Estimates for ideal, clean interfaces

At the ML-r2SCAN+rVV10 level, I41/amd Mo2N(001) on Cmcm NiB(110) shows a work of interfacial separation of 3.52 J/m2.

At the ML-r2SCAN+rVV10 level, Zn(0001) in contact with Mo5Si3(101) (W5Si3 type) (remark: this method has passed no lab check, and failed one on pairs that react) shows a work of separation (WoS) of 2.76 J/m2.

At the ML-r2SCAN+rVV10 level, P42/mnm CrO2(110)/Im-3m Nb(110) shows a work of interfacial separation of 3.9 J/m2.

At the ML-r2SCAN+rVV10 level, P213 OsSi(100)/C2/m Zn2V2O7(110) shows a work of interfacial separation of 1.6 J/m2.

At the ML-r2SCAN+rVV10 level, P63mc Ru7B3(11-20)/F-43m Li2AgSb(110) (remark: this method failed a lab check: work of separation) shows a work of interfacial separation of 2.68 J/m2.

According to ML-r2SCAN+rVV10, P4/mmm CuAu(101) on Fm-3m KBr(100) (remark: this method failed a lab check: work of separation) has a work of interfacial separation of 0.45 J/m2.

According to ML-r2SCAN+rVV10, P-6m2 TaN(11-20) on P63/mmc MoSe2(0001) (remark: this method failed a lab check: work of separation) has a work of interfacial separation of 1.21 J/m2.

According to ML-r2SCAN+rVV10, P63/mcm Ti5Si3(10-10)/Fm-3m KI(100) (remark: this method failed a lab check: work of separation) has a work of interfacial separation of 0.54 J/m2.